Output of a DFT surrogate for materials that may not exist (not calculations).

Crystal; Space group; Case; Theory; Remark; Result
tetragonal LiGaGe; P4/nmm; -; ML-r2SCAN; -; shear modulus 29.0 GPa
orthorhombic ScTi2V12Pt15; Imm2; -; ML-r2SCAN; -; intrinsic resistivity at 300 K 51 uOhm cm
monoclinic Y4C7; P21/c; Al(C); ML-DD-RSH-CAM; further charges may be stable; acceptor ionization energy (0/-) 0.21 eV
orthorhombic Mn3Ru6C2N4; Cmcm; -; ML-r2SCAN; -; bulk modulus B 261 GPa
KTaO3/Sr0.5Pb0.5ZrO3 heterostructure, strained to Ba0.5Sr0.5TiO3 (001); -; -; an ML model of a dielectric-dependent hybrid with spin–orbit coupling; this method failed a lab check; ΔE_v (KTaO3 relative to Sr0.5Pb0.5ZrO3) -1.16 eV
amorphous 80SiO2·20TiO2; -; -; ML-HSE06; a learned potential made the glass; estimated E_gap (incl. tail states) 5.13 eV
6H-SiC(0001) with a PdSn3 overlayer; -; -; ML-r2SCAN with HSE06 band edges; this method failed a lab check; n-type barrier height 1.21 eV
trigonal BaTiGaC; P-3m1; -; ML-r2SCAN; -; shear modulus 31.9 GPa